## a-Si0.74La0.26O0.97N0.6
ML-r²SCAN results
remark: a learned potential made the glass
estimated electronic gap counting tail states: 3.27 eV

## a-Al5Ge32Se63 (at.%)
ML-r2SCAN+D3 results
remark: a learned potential made the glass
estimated band gap Eg excluding band-tail states: 1.66 eV

## amorphous Si62Y25La13 oxynitride with 17% N
ML-HSE results
remark: a learned potential made the glass
estimated electronic gap counting tail states: 4.77 eV

## a-Si0.51Ta0.43Al0.06O1.31N0.59
ML-r²SCAN results
remark: a learned potential made the glass
estimated electronic gap counting tail states: 2.51 eV

## a-SrO–Ga2O3–La2O3–TiO2 (63 mol% SrO, 10.9 mol% Ga2O3, 10.3 mol% La2O3, 15.8 mol% TiO2)
ML-r²SCAN results
remark: a learned potential made the glass
estimated electronic gap counting tail states: 3.48 eV

## a-Al2O3–SiO2–Ta2O5 (48.4 mol% Al2O3, 38.7 mol% SiO2, 12.9 mol% Ta2O5)
ML-HSE results
remark: a learned potential made the glass
estimated electronic gap counting tail states: 5.13 eV

## a-Si0.37La0.32Y0.31O1.01N0.45
ML-HSE results
remark: a learned potential made the glass
estimated electronic gap counting tail states: 3.97 eV

## amorphous As27Si11Te62
ML-HSE results
remark: a learned potential made the glass
estimated band gap Eg excluding band-tail states: 1.45 eV

## amorphous As43Ge10Se47
ML-HSE results
remark: a learned potential made the glass
estimated band gap Eg excluding band-tail states: 2.07 eV

## a-Ge29Si4Se67 (at.%)
ML-r2SCAN+D3 results
remark: a learned potential made the glass
estimated band gap Eg excluding band-tail states: 1.70 eV

## amorphous La71Si29 oxide
ML-r²SCAN results
remark: a learned potential made the glass
estimated electronic gap counting tail states: 4.24 eV

## a-Mg0.58Si0.39La0.03O0.81N0.4
ML-r²SCAN results
remark: a learned potential made the glass
estimated electronic gap counting tail states: 3.03 eV

## a-Ge27Se62S11 (at.%)
ML-HSE results
remark: a learned potential made the glass
estimated band gap Eg excluding band-tail states: 2.45 eV

## amorphous La59Al25Si16 oxide
ML-HSE results
remark: a learned potential made the glass
estimated electronic gap counting tail states: 5.29 eV

## a-Ga8Ge9As40S43 (at.%)
ML-HSE results
remark: a learned potential made the glass
estimated band gap Eg excluding band-tail states: 2.15 eV

## a-Si0.91Sc0.09O1.5N0.31
ML-HSE results
remark: a learned potential made the glass
estimated electronic gap counting tail states: 4.70 eV

## a-Si0.52Y0.31Al0.17O1.51N0.17
ML-r²SCAN results
remark: a learned potential made the glass
estimated electronic gap counting tail states: 4.02 eV

## a-Ge10Sb8S82 (at.%)
ML-HSE results
remark: a learned potential made the glass
estimated band gap Eg excluding band-tail states: 2.75 eV

## amorphous Ta60Si14Sc14Al12 oxide
ML-r²SCAN results
remark: a learned potential made the glass
estimated electronic gap counting tail states: 3.77 eV

## amorphous Si46Y33Sr21 oxynitride with 35% N
ML-r²SCAN results
remark: a learned potential made the glass
estimated electronic gap counting tail states: 3.20 eV

## amorphous Sc38Se39Ta23 oxide
ML-HSE results
remark: a learned potential made the glass
estimated electronic gap counting tail states: 4.59 eV

## a-GeO2–Al2O3–Sc2O3 (88.3 mol% GeO2, 8.9 mol% Al2O3, 2.8 mol% Sc2O3)
ML-r²SCAN results
remark: a learned potential made the glass
estimated electronic gap counting tail states: 3.67 eV

## amorphous Se81Sc19 oxide
ML-HSE results
remark: a learned potential made the glass
estimated electronic gap counting tail states: 4.45 eV

## a-Al2O3–SiO2 (46 mol% Al2O3, 54 mol% SiO2)
ML-r²SCAN results
remark: a learned potential made the glass
estimated electronic gap counting tail states: 4.43 eV